Surrogate-model predictions

| compound | space group | system | functional | result |
|---|---|---|---|---|
| HfO2 | Pca21 | complex of W at a Hf site and a K atom at an interstitial site | ML-estimated HSE06 | binding energy (positive if they attract) (W_Hf(-4) + K_i(-1) → W_Hf–K_i(-5)) 1.61 eV |
| zinc-blende SiC | - | nearest-neighbour pair of interstitial Li and one Mn atom in an interstitial position | ML-HSE06 | neutral binding energy 0.45 eV |